Estimates, from a fitted model

# ML-estimated formation enthalpy per atom [eV atom⁻¹]; ML-estimated compression modulus [GPa]; ML-estimated Debye θ [kelvin]
C2 Cu2 Pd1, 0.33 120 312
Cr1 La1 Se3 (Pnma), -1.48 80 272
Hg1 Se3 Ti1, -0.80 39 176
Dy3 Nb7 Ni3 O25, -2.86 170 454
Cr3N5 (P63/mcm), -0.39 270 840
F1 Ho1 Se1, -3.13 71 274
Cs₀.₇Rb₀.₃NH₂, -0.33 15 190
Fe5 O15 Tb2 Y3, -2.85 180 513